According to ML-r2SCAN+rVV10 with HSE06 band edges, the interface between Pd(001) and NaF(001) has an n-type SBH of 4.47 eV.
According to ML-r2SCAN+rVV10 with HSE06 band edges, the interface between Al(001) and MgSiN₂(010) has an n-type SBH of 2.41 eV.
At the ML-r2SCAN+rVV10 with HSE06 band edges level, the interface between Cr(110) and LaPO₄(001) shows an n-type SBH of 2.77 eV.
According to ML-r2SCAN+rVV10 with HSE06 band edges, Re(0001) on MgWO4(010) (wolframite structure) has an n-type SBH of 0.63 eV.
According to ML-r2SCAN+rVV10 with HSE06 band edges, Pd(001) on TiO2-ended BaTiO3(001) (cubic perovskite structure) has an n-type SBH of 0.46 eV.
According to ML-r2SCAN+rVV10 with HSE06 band edges, the interface between Ir(001) and YOF(0001) has an n-type SBH of 4.03 eV.
According to ML-r2SCAN+rVV10 with HSE06 band edges, the interface between Sn(100) and LaGaO₃(010) has an n-type SBH of 2.51 eV.
At the ML-r2SCAN+rVV10 with HSE06 band edges level, the interface between Sb(0001) and Na₂O(110) shows an n-type SBH of 1.22 eV.
At the ML-r2SCAN+rVV10 with HSE06 band edges level, the interface between Cu(111) and LiYF₄(112) shows an n-type SBH of 4.26 eV.
According to ML-r2SCAN+rVV10 with HSE06 band edges, TiN(001) on Hf-ended SrHfO3(101) (orthorhombic perovskite structure) has an n-type SBH of 1.62 eV.
At the ML-r2SCAN+rVV10 with HSE06 band edges level, the interface between Sr(111) and CaZrO₃(001) shows an n-type SBH of 0.72 eV.
According to ML-r2SCAN+rVV10 with HSE06 band edges, the interface between Pd(001) and LaOCl(001) has an n-type SBH of 2.13 eV.
At the ML-r2SCAN+rVV10 with HSE06 band edges level, CuAu(101) on ZnWO4(010) (wolframite structure) shows an n-type SBH of 0.89 eV.
At the ML-r2SCAN+rVV10 with HSE06 band edges level, the interface between Pb(111) and Si-terminated La₂SiO₅(010) shows an n-type SBH of 2.20 eV.
According to ML-r2SCAN+rVV10 with HSE06 band edges, Ir(001) on CaO(110) (rock salt structure) has an n-type SBH of 2.49 eV.
According to ML-r2SCAN+rVV10 with HSE06 band edges, Ir(111) on ZnO(11−20) (wurtzite structure) has an n-type SBH of 0.43 eV.
At the ML-r2SCAN+rVV10 with HSE06 band edges level, the interface between Ta(110) and corundum-type Ga₂O₃(112̄0) shows an n-type SBH of 0.28 eV.
According to ML-r2SCAN+rVV10 with HSE06 band edges, the interface between Co(0001) and NaCl(001) has an n-type SBH of 2.87 eV.
At the ML-r2SCAN+rVV10 with HSE06 band edges level, Ir(001) on Ga2O3(01−12) (corundum structure) shows an n-type SBH of 1.60 eV.
According to ML-r2SCAN+rVV10 with HSE06 band edges, Os(0001) on TiO2-ended BaTiO3(001) (cubic perovskite structure) has an n-type SBH of 0.19 eV.
At the ML-r2SCAN+rVV10 with HSE06 band edges level, the interface between Cu(111) and PbO(001) shows an n-type SBH of 0.68 eV.
At the ML-r2SCAN+rVV10 with HSE06 band edges level, the interface between Os(0001) and CaO(001) shows an n-type SBH of 3.05 eV.
According to ML-r2SCAN+rVV10 with HSE06 band edges, the interface between Al(111) and InTaO₄(1̄11) has an n-type SBH of 1.34 eV.
At the ML-r2SCAN+rVV10 with HSE06 band edges level, Co(0001) on Ta2O5(110) (B-type pentoxide structure) shows an n-type SBH of 1.75 eV.
At the ML-r2SCAN+rVV10 with HSE06 band edges level, the interface between Cu(111) and Si₂N₂O(010) shows an n-type SBH of 4.25 eV.
According to ML-r2SCAN+rVV10 with HSE06 band edges, the interface between Ru(0001) and GaN(112̄0) has an n-type SBH of 1.34 eV.
At the ML-r2SCAN+rVV10 with HSE06 band edges level, the interface between Sb(0001) and YPO₄(100) shows an n-type SBH of 3.70 eV.
According to ML-r2SCAN+rVV10 with HSE06 band edges, Li(110) on LaGaO3(010) (orthorhombic perovskite structure) has an n-type SBH of 1.68 eV.
At the ML-r2SCAN+rVV10 with HSE06 band edges level, the interface between Pt(001) and LaGaO₃(120) shows an n-type SBH of 3.07 eV.
At the ML-r2SCAN+rVV10 with HSE06 band edges level, the interface between Rh(001) and Ca-terminated CaTiO₃(010) shows an n-type SBH of 1.25 eV.
At the ML-r2SCAN+rVV10 with HSE06 band edges level, the interface between Os(0001) and LaOBr(001) shows an n-type SBH of 1.73 eV.
At the ML-r2SCAN+rVV10 with HSE06 band edges level, the interface between Ni(001) and La-terminated La₂SiO₅(010) shows an n-type SBH of 2.45 eV.